Neural-network predictions

ML-r2SCAN predicts that Ba<sub>2</sub>Pt<sub>2</sub>Cu (Immm, no. 71) has a plasma frequency of 3.6 eV.
ML-r2SCAN predicts that Cu<sub>2</sub>AgAu (Cm, no. 8) has a plasma frequency of 8.0 eV.
ML-r2SCAN predicts that CaMg5Pd6 (P2/m) has a plasma frequency of 5.9 eV.
ML-r2SCAN predicts that MgIn<sub>3</sub>Ag<sub>3</sub>As<sub>4</sub>Pd (P3m1, no. 156) has a plasma frequency of 3.1 eV.
ML-r2SCAN+rVV10 gives La<sub>2</sub>Er<sub>2</sub>Sn<sub>4</sub>Rh<sub>2</sub>Au (P1, no. 1) a plasma frequency of 2.3 eV.
ML-r2SCAN predicts that Ag<sub>3</sub>Sn<sub>6</sub>Sb<sub>18</sub>PdRh<sub>4</sub> (P6<sub>3</sub>mc, no. 186) has a plasma frequency of 2.0 eV.
ML-r2SCAN predicts that CoFe3N4 (P-43m) has a plasma frequency of 2.4 eV.
ML-r2SCAN gives Ca<sub>5</sub>HfZn<sub>2</sub> (Immm, no. 71) a plasma frequency of 2.5 eV.